Machine-learning estimates, not calculations

formula & space group & system & method & remark & result \\
\hline
wurtzite AlN & - & interstitial N next to a C dopant on a N site & ML-estimated HSE & - & pairing energy (isolated defects minus complex) for (C$_{\mathrm{N}}$–N$_{\mathrm{i}}$)′′ formed from C$_{\mathrm{N}}$′ + N$_{\mathrm{i}}$′ -0.17 eV \\
2H-WSe$_2$ & - & interstitial Ni atom next to a N dopant on a Se site & ML-HSE & - & pairing energy (isolated defects minus complex) for (N$_{\mathrm{Se}}$–Ni$_{\mathrm{i}}$)$^{•}$ formed from N$_{\mathrm{Se}}^{×}$ + Ni$_{\mathrm{i}}^{•}$ 0.55 eV \\
zircon-type HfSiO$_4$ & - & interstitial C atom next to a Sc dopant on a Hf site & estimated HSE & shallow levels aren't counted & (0/+) defect level above the top of the valence band 3.41 eV \\
monoclinic ZrO$_2$ & - & W dopant on a Zr site next to a Ga dopant on a Zr site & estimated HSE & shallow levels aren't counted & donor ionization energy (0/+) 1.97 eV \\
monoclinic HfO$_2$ & - & interstitial Li atom next to a Mn dopant on a Hf site & ML-predicted HSE & shallow levels aren't counted & acceptor ionization energy (-/0) 2.49 eV \\
bixbyite Y$_2$O$_3$ & - & S hopping between interstitial positions, doubly positive & surrogate r²SCAN & - & migration barrier 1.58 eV \\
rhombohedral LaAlO3 & R-3c & W on Al's site next to Y on Al's site & ML-HSE & - & pairing energy (isolated defects minus complex) for (W$_{\mathrm{Al}}$–Y$_{\mathrm{Al}}$)$^{×}$ formed from W$_{\mathrm{Al}}^{×}$ + Y$_{\mathrm{Al}}^{×}$ 0.11 eV \\
zinc-blende ZnS & - & La hopping between interstitial positions, triply positive & ML-predicted r²SCAN & - & migration barrier 1.29 eV \\
diamond cubic Si & - & interstitial Ni atom next to an interstitial Fe atom & ML-HSE & - & pairing energy (isolated defects minus complex) for neutral pair from neutral constituents 0.18 eV \\
HfZrO4 & Pc & C on Zr's site next to Cu on Hf's site, an ordered alloy & ML-HSE & - & pairing energy (isolated defects minus complex) for (C$_{\mathrm{Zr}}$–Cu$_{\mathrm{Hf}}$)′′′′′′′ formed from C$_{\mathrm{Zr}}$′′′′ + Cu$_{\mathrm{Hf}}$′′′ -0.8 eV \\
rutile SnO$_2$ & - & Mn hopping between interstitial positions, singly positive & ML-predicted r²SCAN & - & migration barrier 0.35 eV \\
wurtzite GaN & P63mc & F on N's site next to interstitial Be & ML-predicted HSE & - & pairing energy (isolated defects minus complex) for (F$_{\mathrm{N}}$–Be$_{\mathrm{i}}$)$^{×}$ formed from F$_{\mathrm{N}}^{×}$ + Be$_{\mathrm{i}}^{••}$ + 2 e⁻ 1.22 eV \\
2H-WS$_2$ & - & F dopant on a S site next to a Cl dopant on a S site & ML-predicted HSE & shallow levels aren't counted & (+/2+) defect level above the top of the valence band 0.26 eV \\
zinc-blende InP & - & Sr–vacancy pair moving on the In sublattice, net charge -4 & estimated r²SCAN & - & migration barrier 2.01 eV \\
alpha-Al2O3 & R-3c & Nb on Al's site next to Nb on Al's site & ML-estimated HSE & shallow levels aren't counted & (+/2+) defect level below the bottom of the conduction band 4.02 eV \\
c-In$_2$O$_3$ & - & interstitial K atom next to a C dopant on an O site & ML-estimated HSE & - & pairing energy (isolated defects minus complex) for (C$_{\mathrm{O}}$–K$_{\mathrm{i}}$)$^{••}$ formed from C$_{\mathrm{O}}^{••}$ + K$_{\mathrm{i}}^{•}$ + e⁻ -0.26 eV \\
monoclinic Ga$_2$O$_3$ & - & interstitial vanadium atom next to an interstitial Li atom & ML-predicted HSE & shallow levels aren't counted & (+/2+) defect level below the bottom of the conduction band 0.6 eV \\
hexagonal La$_2$O$_3$ & P-3m1 & F dopant on an O site next to a Br dopant on an O site & ML-estimated HSE & shallow levels aren't counted & (2+/4+) defect level above the top of the valence band 0.36 eV \\
tetragonal GeO$_2$ & - & Se dopant on an O site next to a Be dopant on a Ge site & ML-HSE & shallow levels aren't counted & (2+/4+) defect level above the top of the valence band 0.69 eV \\
MgO & Fm-3m & interstitial F atom next to an Al dopant on a Mg site & ML-HSE & - & pairing energy (isolated defects minus complex) for E$_F$ = E$_v$ + E$_g$/2 0.61 eV \\
zinc-blende Si$_{0.5}$Ge$_{0.5}$ & - & Sn dopant on a Ge site next to a Co dopant on a Ge site, ordered alloy phase & ML-estimated HSE & - & pairing energy (isolated defects minus complex) for (Co$_{\mathrm{Ge}}$–Sn$_{\mathrm{Ge}}$)′ formed from Co$_{\mathrm{Ge}}$′ + Sn$_{\mathrm{Ge}}^{×}$ 0.07 eV \\
C54 TiSi$_2$ & - & Mo–vacancy pair moving on the Si sublattice & surrogate r²SCAN & - & migration barrier 1.6 eV \\
alpha-quartz SiO$_2$ & - & Re dopant on a Si site next to a P dopant on a Si site & surrogate HSE & - & pairing energy (isolated defects minus complex) for (P$_{\mathrm{Si}}$–Re$_{\mathrm{Si}}$)′′ formed from P$_{\mathrm{Si}}$′ + Re$_{\mathrm{Si}}$′ 0.53 eV \\
h-BN & - & W dopant on a B site next to a F dopant on a N site & estimated HSE & - & pairing energy (isolated defects minus complex) for (F$_{\mathrm{N}}$–W$_{\mathrm{B}}$)$^{••••}$ formed from F$_{\mathrm{N}}^{••}$ + W$_{\mathrm{B}}^{••}$ -1.87 eV \\